compound, space group, case, theory, remark, result
"GaAs0.3125P0.6875/AlAs0.3125P0.6875 heterostructure, (001) orientation, at the in-plane lattice constant of GaAs", -, -, ML-HSE06 with spin–orbit coupling, this method failed a lab check, ΔEc (AlAs0.3125P0.6875 relative to GaAs0.3125P0.6875) -0.39 eV
Ba4Mg3Al3Ga5, P4/mmm, -, ML-r2SCAN meta-GGA, -, Drude plasma frequency 2.92 eV
amorphous Ge18Si42Te40 (at.%), -, -, ML-r2SCAN with HSE06's shift, a learned potential made the glass; this method failed a lab check, predicted Tauc gap energy ET 0.79 eV
CdTe (110) covered by ZnSnAs2 (110), -, -, ML-r2SCAN+rVV10, this method failed a lab check, separation work 0.60 J/m2
AuAlSi, P3212, (10-10) surface, ML-RPBE, -, Ead of O using RPBE -1.22 eV
BaMgI4, Cmc21, Li on Mg's site, ML-r2SCAN with HSE06 band edges, further charges may be stable, trap level Et − Ev (0/−) 0.95 eV
In2Bi2Se3S3, P4/nbm, -, ML-r2SCAN and r2SCAN+rVV10, -, εs 50.1
ZnNpF6·3H2O, C2/c, -, ML-r2SCAN meta-GGA, without LO-TO splitting, maximum zone-center phonon frequency (no LO-TO splitting) 3599 cm^-1
"amorphous SiO2–ZrO2 (73 mol% SiO2, 27 mol% ZrO2)", -, -, ML-r2SCAN+rVV10, a learned potential made the glass, Young's modulus E 69 GPa
Zn16Zr7CO32, Cm, (001)-oriented surface, ML-r2SCAN meta-GGA, -, surface energy γ 0.91 J/m2
ThCr4Ti2TcSe16, C2/m, -, ML-r2SCAN+rVV10, -, formation energy per atom -0.95 eV/atom
MoN2, P6_3/mmc, "(10-10)-oriented surface, from the bulk band edges", ML-r2SCAN meta-GGA, -, IP 4.31 eV
Sr2Ca3SF8, P-3m1, -, ML-HSE06 hybrid DFT, -, predicted Eg 4.87 eV
W3Be4C5, P-6m2, -, ML-r2SCAN meta-GGA, -, predicted Eg 0.00 eV
K3Li3P2, P3m1, Sc on Li's site, ML-HSE06 hybrid DFT, further charges may be stable, trap level Et − Ev (+/0) 1.44 eV
VTe2, C2/m, "neutral point defect Vac_V, vanadium-rich environment", ML-r2SCAN+rVV10, -, E_f 2.46 eV